Throughout this document, values are a machine-learned model's estimates of what the named functional would produce, not calculations or measurements. Some random noise has been added.

In the ML-estimated r2SCAN+rVV10 description of Al(111) deposited over 1.3e15 C atoms per square centimetre on HfO2(101) (tetragonal zirconia structure) (remark: this method failed a lab check: a work of adhesion's change between two substrates), the film-substrate work of separation (including relaxation, with the impurity remaining on the surface where it is more stable) is 1.8 J/m².
Next is the Mo(110)/SrO-ended SrTiO3(001) (cubic perovskite structure) interface after the addition of an amount of H equivalent to 0.56 ML (remark: this method failed a lab check: a work of adhesion's change between two substrates), where ML-estimated r2SCAN+rVV10 puts the relaxed adhesion energy (work per area to split the interface, minimized over which surface keeps the impurity) at 0.7 J/m2.
The table lists the ML-estimated r2SCAN separation energy per unit area (after relaxation, impurity kept on the side that minimizes the energy) for K(110) bonded to anti-CdI2-type Ta2C(01-11) with H impurities at 1.6e14 cm⁻² in between (remark: not checked against measurements) as 0.7 J/m².
Result for the CuPd(110)/PtCoO2(01-12) (delafossite structure) boundary decorated with 5.8 atoms/nm² of Cr (remark: this method has passed no lab check, and failed one on pairs that react), ML-estimated r2SCAN+rVV10 level, interfacial work of separation (both surfaces relaxed, impurity retained by the one that binds it more strongly): 2.6 J/m².
For the relaxed interfacial work of separation of the Bi(0001)/Ti-ended 211 MAX-type Ti2AlN(0001) junction incorporating Cl at a coverage of 0.86 ML (remark: not checked against measurements), ML-estimated r2SCAN yields about 0.4 J/m².
For a system consisting of an interface holding S at a dose of 1.3e15 cm^-2 between Nb(110) and YF3(010) (β-YF3 structure) (remark: this method failed a lab check: a work of adhesion's change between two substrates), the ML-estimated r2SCAN+rVV10 work of separation is 0.31 J/m2.
In the case of Ga(010) deposited over 1.2e15 F atoms per square centimetre on WSi2(101) (molybdenum disilicide structure) (remark: this method has passed no lab check, and failed one on pairs that react), the relaxed film-substrate work of separation from ML-estimated r2SCAN+rVV10 is 0.3 J/m2.
Evaluating the interfacial work of separation (both surfaces relaxed, impurity retained by the one that binds it more strongly) for the interface between Sn(100) and ZrN(001) (rock salt structure) containing N impurities at 7.6e14 cm⁻² (remark: this method has passed no lab check, and failed one on pairs that react) with ML-estimated r2SCAN+rVV10 gives 1.9 J/m².
ML-estimated r2SCAN+rVV10 relaxed separation work for the Y(0001)-on-MgO(001) (rock salt structure) interface carrying 13.6 atoms of F per square nanometre (remark: this method failed a lab check: a work of adhesion's change between two substrates): 0.9 J/m².
Entry for the V(110)-on-orthorhombic perovskite-type LaInO3(100) interface carrying H at a dose of 1.4e15 cm^-2 (remark: this method failed a lab check: a work of adhesion's change between two substrates): ML-estimated r2SCAN+rVV10 relaxed work of separation = about 1.5 J/m².
The short answer is that the ML-estimated r2SCAN+rVV10 relaxed film-substrate work of separation for Nb(110) on BaO-ended cubic perovskite-type BaTiO3(001) with O at an areal density of 2.1 nm^-2 where the two meet (remark: this method failed a lab check: a work of adhesion's change between two substrates) is 1.0 J/m².
The work of separation after relaxation that ML-estimated r2SCAN+rVV10 assigns to Ir(111) in contact with Al-ended Ti3AlC2(0001) (312 MAX structure) across an interface containing 0.67 ML of H (remark: this method has passed no lab check, and failed one on pairs that react) is 2.92 J/m2.
Modelling a film of NiAl(110) on MoSi2(001) (molybdenum disilicide structure) with H at a dose of 4.9e14 cm^-2 at the interface (remark: not checked against measurements) with ML-estimated r2SCAN, one finds that the relaxed work of separation (impurity left on the energetically preferred surface) is 1.5 J/m².
In the ML-estimated r2SCAN description of an interface holding 2.2e14 atoms/cm² of P between Pt(111) and GeO2(101) (rutile structure) (remark: not checked against measurements), the relaxed work of separation (impurity left on the energetically preferred surface) is 0.5 J/m2.
